Learned estimates of DFT results for possibly hypothetical materials

SrBaAuSn in Amm2, no. 38 by ML-r²SCAN -> C12 25 GPa
Tc₈Sb in I4/mmm, no. 139 by ML-r²SCAN -> C12 172 GPa
MnRhRu₂ in P4/mmm, no. 123 by ML-r²SCAN -> C12 159 GPa
In4Te3O in P63mc by ML-r²SCAN+rVV10 and r²SCAN -> C12 30 GPa
Ra₂GaCoRu₂Se₉ in P312, no. 149 by ML-r²SCAN -> C12 39 GPa
In₂Ga₅ in I4/mmm, no. 139 by ML-r²SCAN -> C12 46 GPa
LaAuBi₂ in Cmcm, no. 63 by ML-r²SCAN -> C12 49 GPa
ScCu₄Al₈ in I4/mmm, no. 139 by ML-r²SCAN -> C12 68 GPa
LaAu₂Sb in I4/mmm, no. 139 by ML-r²SCAN -> C12 75 GPa
Mg₁₅Si in Fm3̄, no. 202 by ML-r²SCAN -> C12 27 GPa
BaErAuSe₃ in R3̄m, no. 166 by ML-r²SCAN+rVV10 -> C12 42 GPa
TaGa₅Ba₄ in P3̄m1, no. 164 by ML-r²SCAN -> C12 20 GPa
Au₂PdIn in F4̄3m, no. 216 by ML-r²SCAN -> C12 146 GPa
Sc₆SrAl₅ in Cmmm, no. 65 by ML-r²SCAN -> C12 -1 GPa
Sb₆ScNb₃O₁₈ in P1, no. 1 by ML-r²SCAN+U -> C12 27 GPa
LaB₄ in Immm, no. 71 by ML-r²SCAN -> C12 61 GPa